Surrogate-model predictions

ML-r2SCAN+rVV10 gives Pm-3n Mo3Si(100) on Pnma Ni2Si(001) an interfacial work of separation of 4.68 J/m².

ML-r2SCAN+rVV10 predicts that Fm-3m Fe3Al(100)/Pm-3m ScRh3(111) has an interfacial work of separation of 4.19 J/m².

ML-r2SCAN+rVV10 predicts that I4/mmm TiGa3(112)/I-42d CuBS2(101) (remark: this method failed a lab check: work of separation) has an interfacial work of separation of 1.58 J/m².

ML-r2SCAN+rVV10 gives C2/m Nb2Se(100)/Fm-3m Ac(110) an interfacial work of separation of 1.62 J/m².

ML-r2SCAN+rVV10 predicts that P-3m1 TiTe2(0001)/Fm-3m DyH2(111) has an interfacial work of separation of 1.31 J/m².

ML-r2SCAN+rVV10 gives P4/mmm MnPt(110) on P6/mmm TaB2(0001) an interfacial work of separation of 4.68 J/m².

ML-r2SCAN+rVV10 gives I4/mcm Ir3Si(001)/Fm-3m La(111) an interfacial work of separation of 4.43 J/m².

ML-r2SCAN+rVV10 predicts that Fm-3m Cs2SnCl6(111)/P63mc CdBr2(0001) has an interfacial work of separation of 0.22 J/m².

ML-r2SCAN+rVV10 gives R-3m LiCoO2(10-14)/Pnma CaSnO3(010) an interfacial work of separation of 2.14 J/m².

ML-r2SCAN+rVV10 predicts that Cmcm BaPd(010)/Pm-3m Fe4N(110) has an interfacial work of separation of 1.68 J/m².

ML-r2SCAN+rVV10 gives P63/mmc BaNiO3(10-10)/P63mc BeO(0001)B an interfacial work of separation of 1.33 J/m².

ML-r2SCAN+rVV10 gives Pna21 MgSiN2(100)/R-3m RbTmS2(10-11) an interfacial work of separation of 1.03 J/m².

ML-r2SCAN+rVV10 gives Pm-3m MgAg(100)/Immm Ti3B4(001) an interfacial work of separation of 2.23 J/m².

ML-r2SCAN+rVV10 gives Fd-3m MgAl2O4(111)/P63/mmc WS2(0001) an interfacial work of separation of 0.91 J/m².

ML-r2SCAN+rVV10 predicts that Pnma NiGe(101) on C2/c GdNbO4(22-1) (remark: this method failed a lab check: work of separation) has an interfacial work of separation of 1.24 J/m².

ML-r2SCAN+rVV10 gives Fd-3m LuRh2(111)/Pm-3m NdCd(111) an interfacial work of separation of 3.98 J/m².